Machine-learning estimates for materials that may not exist (not first-principles results)

Q: What does ML-r2SCAN+rVV10 with HSE06 band edges give for the SiC(110) [F-43m]/PbTiO3(210) [P4mm] interface?
A: The valence offset (film less substrate) is 0.97 eV.

Q: What does ML-r2SCAN+rVV10 give for the PtTe/monolayer Bi2Se3 junction?
A: The unrelaxed work of separation is 0.31 J/m².

Task: estimate the ML-r2SCAN+rVV10 result for amorphous silicon scandium oxide (Sc/(Si+Sc) = 0.37) (remark: a learned potential made the glass).
Answer: Young's modulus 79 GPa

Task: estimate the ML-HSE06 on a learned potential's paths result for Y migration by the vacancy mechanism in Y3NbO7 (C2221) (charge: 3, path: the easiest).
Answer: migration barrier 2.22 eV

Task: estimate the ML-r²SCAN result for Pd3P on InGaAs2(110).
Answer: interface energy 0.46 J/m²

Q: What does ML-r2SCAN with HSE06 band edges give for the interface between NiAl and AlN(0001) (remark: this method failed a lab check)?
A: The electron barrier is 2.72 eV.

Task: estimate the ML-r²SCAN result for SrSi2 (P21/m).
Answer: estimated band gap 0.00 eV

Q: What does ML-r2SCAN with hybrid band edges give for B0.8Mg0.2O1.4/Ge (remark: a learned potential made the glass; this method failed a lab check)?
A: The electron barrier is 4.45 eV.

Task: estimate the ML model of a dielectric-dependent hybrid + SOC result for NaSbO3/NaTa0.5Sb0.5O3 on GdLuO3(001) (remark: this method failed a lab check).
Answer: electron barrier from the first layer into the second 1.98 eV

Q: What does ML-r2SCAN+rVV10 give for amorphous hafnium aluminum strontium zirconium oxide (Al/(Hf+Al+Sr+Zr) = 0.15, Sr/(Hf+Al+Sr+Zr) = 0.14, Zr/(Hf+Al+Sr+Zr) = 0.08) (remark: a learned potential made the glass)?
A: The formation energy is -3.63 eV/atom.

Q: What does ML-r2SCAN with HSE06's shift give for a-Se-S-Na (20 at.% S and 11 at.% Na, balance Se) (remark: a learned potential made the glass; this method failed a lab check)?
A: The estimated Tauc gap is 1.55 eV.

Q: What does ML-r2SCANh give for ordered Mg0.5Zn0.5SiAs2 (#10)?
A: The electronic permittivity is 11.0.